# Approximate values from a learned model for possibly hypothetical materials

formula; space group; case; method; remark; result
monoclinic C6Br2F4; P21/c, no. 14; -; ML-r2SCAN+rVV10; -; m_e* 2.65 mₑ
tetragonal molybdenum monocarbide; P42mc, no. 105; (100) facet; an ML model of the study of adsorption in HSE06 (starting from r2SCAN+rVV10's structures); -; hybrid-DFT (HSE06) adsorption energy for *S -2.63 eV
Bi3Mn on amorphous HfSiO4; -; -; ML-r2SCAN meta-GGA; a learned potential made the glass; W_sep (unrelaxed) 0.11 J m⁻²
hexagonal K6BeO4; P63mc, no. 186; -; ML-r2SCAN meta-GGA; without LO-TO splitting; highest Γ-point phonon frequency 672 cm^-1
I4/mcm SrS2(112) on Fd-3m Ca2Ta2O7(110); -; -; ML-r2SCAN+rVV10 with HSE06 band edges; -; band offset VBM(SrS2) − VBM(Ca2Ta2O7) 1.89 eV
tetragonal LiCuAl2Te4; I-4, no. 82; N substitutional on Te; ML-HSE06 hybrid DFT; further charges may be stable; acceptor ionization energy (0/−) 0.18 eV
tetragonal SbO(VO4); P4/n, no. 85; -; ML-r2SCAN meta-GGA; -; ε_elec from r2SCAN 4.48
rhombohedral Na6NpO6; R-3, no. 148; -; ML-HSE06 hybrid DFT; -; electronic dielectric constant 2.87
a-ZrO2-HfO2-SiO2 (molar ratio 41:31:28); -; -; ML-r2SCAN+rVV10; a learned potential made the glass; Young's modulus 114 GPa
Fm-3m TiN(100) on I-42d MgGeAs2(100); -; -; ML-r2SCAN+rVV10 with HSE06 band edges; this method failed a lab check; electron barrier height 1.00 eV
rhombohedral sodium vanadium trioxide; R-3, no. 148; (0001) facet; ML-DFT-LDA; -; IP 5.13 eV
InSb3O6; I-42m; -; ML-r2SCAN+rVV10; -; estimated VBM–CBM gap 2.45 eV